Machine-learning estimates, not calculations

| Crystal | Symmetry | System | Method | Remark | Result |
|---|---|---|---|---|---|
| wurtzite gallium(III) nitride | - | diffusion of the Fe_Ga-V_Ga complex, charge state -4 | ML-predicted r2SCAN | - | migration barrier 1.97 eV |
| ferroelectric orthorhombic hafnium dioxide | - | magnesium–tungsten defect pair (Mg_Hf–W_Hf) | estimated HSE06 | - | binding energy of the complex for Mg_Hf²⁻ + W_Hf⁰ ⇌ (Mg_Hf-W_Hf)²⁻ (energy cost of separating the pair) 0.09 eV |
| α-aluminium oxide | R3̄c, #167 | beryllium–chlorine defect pair (Be_Al–Clᵢ) | estimated HSE06 | shallow levels aren't counted | E(+/0) - E_VBM 1.22 eV |
| 3C-SiC | F-43m | B on Si's site next to Sn on Si's site | ML-HSE06 | shallow levels aren't counted | E(0/-) - E_VBM 0.48 eV |
| monoclinic ZrO2 | P21/c | Cl on O's site next to P on O's site | estimated HSE06 | - | binding energy of the complex for Cl_O⁻ + P_O⁻ ⇌ (Cl_O-P_O)²⁻ (energy cost of separating the pair) 0.42 eV |
| β-silicon nitride | - | carbon–scandium defect pair (C_Si–Sc_Si) | ML-estimated HSE06 | - | binding energy of the complex for neutral pair from neutral constituents (energy cost of separating the pair) 1.4 eV |
| alpha-quartz silicon dioxide | P3₂21, #154 | sodium–sodium defect pair (Na_Si–Naᵢ) | ML-predicted HSE06 | - | binding energy of the complex for neutral pair from neutral constituents (energy cost of separating the pair) 7.75 eV |
| cubic boron nitride | F4̄3m, #216 | beryllium–silicon defect pair (Be_B–Si_N) | ML-HSE06 | shallow levels aren't counted | E(+/0) - E_VBM 1.73 eV |
| anatase titania | I4₁/amd, #141 | silver–silicon defect pair (Ag_Ti–Si_Ti) | ML-predicted HSE06 | - | binding energy of the complex for Ag_Ti³⁻ + Si_Ti⁰ ⇌ (Ag_Ti-Si_Ti)³⁻ (energy cost of separating the pair) 0.39 eV |
| monoclinic gallia | - | carbon–carbon defect pair (C_Ga–C_O) | surrogate HSE06 | - | binding energy of the complex for E_F = E_v + E_g/2 (energy cost of separating the pair) 2.08 eV |
| zinc-blende SiGe | F-43m | Na on Si's site next to Zn on Si's site, an ordered alloy | surrogate HSE06 | - | binding energy of the complex for Na_Si⁻ + Zn_Si⁻ ⇌ (Na_Si-Zn_Si)²⁻ (energy cost of separating the pair) 0.26 eV |
| wurtzite zinc(II) oxide | P6₃mc, #186 | molybdenum–tantalum defect pair (Mo_Zn–Ta_Zn) | estimated HSE06 | - | binding energy of the complex for Mo_Zn²⁺ + Ta_Zn³⁺ ⇌ (Mo_Zn-Ta_Zn)⁵⁺ (energy cost of separating the pair) -2.24 eV |
| bixbyite indium sesquioxide | Ia3̄, #206 | barium–sulfur defect pair (Ba_In–S_O) | ML-HSE06 | - | binding energy of the complex for Ba_In⁻ + S_O⁴⁺ ⇌ (Ba_In-S_O)³⁺ (energy cost of separating the pair) 2.41 eV |
| zinc-blende ZnS | - | Geᵢ diffusion, charge state 0 | ML-estimated r2SCAN | - | migration barrier 0.79 eV |
| cubic carbon | Fd3̄m, #227 | vacancy–iron defect pair (V_C–Feᵢ) | ML-HSE06 | - | binding energy of the complex for neutral pair from neutral constituents (energy cost of separating the pair) 8.03 eV |
| HfZrO4 | Pc | Mn migration by the interstitial mechanism, ordered ferroelectric, charge +2 | surrogate r2SCAN | - | migration barrier 2.44 eV |
| diamond cubic Si | Fd-3m | interstitial Fe next to interstitial Fe | surrogate HSE06 | - | binding energy of the complex for Feᵢ⁰ + Feᵢ⁰ ⇌ (Feᵢ-Feᵢ)⁰ (energy cost of separating the pair) 0.35 eV |
| 2H-aluminum nitride | - | sodium–nitrogen defect pair (Na_Al–Nᵢ) | estimated HSE06 | - | binding energy of the complex for Na_Al²⁻ + Nᵢ⁺ ⇌ (Na_Al-Nᵢ)⁻ (energy cost of separating the pair) 2.05 eV |
| A-lanthanum(III) oxide | - | tin–zinc defect pair (Sn_La–Zn_La) | surrogate HSE06 | shallow levels aren't counted | E(3+/2+) - E_VBM 0.08 eV |